| Compound | Method | Remark | W_sep (unrelaxed) [J m⁻²] |
|---|---|---|---|
| Pt3Cu on amorphous Al2O3 with 4.5 O/nm² between them | ML-r2SCAN meta-GGA | a learned potential made the glass | 1.8 |
| film of Sb3Ti on a-Al2O3, with 4.5 O/nm² at the interface | ML-r2SCAN meta-GGA | a learned potential made the glass | 2.0 |
| film of crystalline Hf3VN4 on a-SiO2 | ML-r2SCAN meta-GGA | a learned potential made the glass | 0.6 |
| film of Ag3Bi on a-ZrO2 | ML-r2SCAN meta-GGA | a learned potential made the glass | 0.3 |
| film of Mo3Ti on a-ZrO2, with 7 O/nm² at the interface | ML-r2SCAN meta-GGA | a learned potential made the glass | 3.2 |
| film of MnCa on a-Al2O3 | ML-r2SCAN meta-GGA | a learned potential made the glass | 2.5 |
| film of CuSb on a-Al2O3 | ML-r2SCAN meta-GGA | a learned potential made the glass | 0.2 |
| film of crystalline Ag3Mo on a-Al2O3 | ML-r2SCAN meta-GGA | a learned potential made the glass | 1.0 |
| film of crystalline Pd3V on a-HfO2 | ML-r2SCAN meta-GGA | a learned potential made the glass | 2.2 |
| film of GaRu on a-Al2O3 | ML-r2SCAN meta-GGA | a learned potential made the glass | 0.8 |
| film of Ni3In on a-ZrO2, with 7 O/nm² at the interface | ML-r2SCAN meta-GGA | a learned potential made the glass | 2.5 |
| film of BeAu on a-HfO2 | ML-r2SCAN meta-GGA | a learned potential made the glass | 2.7 |
| TaSr on amorphous HfO2 | ML-r2SCAN meta-GGA | a learned potential made the glass | 2.5 |
| film of crystalline Ti3HfN4 on a-Al2O3 | ML-r2SCAN meta-GGA | a learned potential made the glass | 1.4 |
| film of NbPd on a-ZrO2 | ML-r2SCAN meta-GGA | a learned potential made the glass | 2.5 |
| film of CuV on a-Al2O3 | ML-r2SCAN meta-GGA | a learned potential made the glass | 1.4 |